BeIn3Ru4O16 in P2 was studied in ML-r2SCAN meta-GGA, where its maximum magnetic moment on an individual atom equals 1.33 μ_B.

Within ML-r2SCAN meta-GGA, rhombohedral BaAg6F8 in R-3 is found to have a sum of IR intensities of 2519 km/mol.

Within ML-r2SCAN meta-GGA, Ta5Ru in C2/m is found to have an absorptive part of the interband relative permittivity at 2 eV of 26.4.

orthorhombic Hf8Al6Ga4Fe3Ru15 in Pmm2 was studied in ML-r2SCAN meta-GGA, where its volume magnetization μ_0M equals 0.000 T.

hexagonal KCaP in P63/mmc was studied in ML-r²SCAN shifted to the HSE06 gap, where its refractive-index anisotropy at 589 nm equals 0.100.

Within ML-r2SCAN meta-GGA, rhombohedral Ba6Sr4Cu15Si11Ge4 in R3m is found to have a CIELAB lightness L* of 71.9.

Within ML-r2SCAN meta-GGA, tetragonal Pd3Bi2Sb in P4mm is found to have an elastic constant C33 of 131 GPa.

monoclinic C12H10Br2FeTa2O6 in P21/c was studied in ML-r²SCAN+rVV10, where its hole DOS effective mass equals 19.5 m0.

monoclinic Ga2S3 in C2/c was studied in ML-r2SCAN meta-GGA, where its ω_LO,max at Γ equals 431 1/cm.

Within ML-r2SCAN meta-GGA, a neutral vacant Sn site in hexagonal SnNi5 in P6/mmm (Sn-rich) is found to have a ΔM_tot of 1.82 μ_B.

monoclinic CuBaOS in Cc (at 300 K) was studied in ML-r2SCAN meta-GGA, where its phonon thermal diffusivity equals 1.11 mm²/s.

orthorhombic Ni5Pt6Co in Immm was studied in ML-r2SCAN meta-GGA, where its current spin polarisation P equals 45 %.